Machine-learning estimates, not calculations

1. A15 Cr3Si(100) on a L12 TmIn3(100) substrate: ML-predicted r2SCAN+rVV10 W_sep 3.27 J/m2
2. P63/mmc TaS2(0001) on Pm-3m YPt3(100): ML-predicted r2SCAN+rVV10 W_sep 1.97 J/m2
3. D019 Ti3Al(0001) on a rhombohedral Ti5Al2C3(0001) substrate: ML-predicted r2SCAN+rVV10 W_sep 4.24 J/m2
4. α-CaF2(110) on a monoclinic HfSe3(001) substrate: ML-predicted r2SCAN+rVV10 W_sep 0.31 J/m2
5. cubic AuZn(110) on a monoclinic Pd5B2(201) substrate: ML-predicted r2SCAN+rVV10 W_sep 2.77 J/m2
6. tetragonal NbAs(101) on a cubic LaSe(100) substrate: ML-predicted r2SCAN+rVV10 W_sep 2.06 J/m2
7. Fd-3m CoCr2O4(100) on Fm-3m GeTe(100): ML-predicted r2SCAN+rVV10 W_sep 1.3 J/m2
8. hexagonal Pt2Ge(10-10) on a face-centered cubic Al(110) substrate: ML-predicted r2SCAN+rVV10 W_sep 3.51 J/m2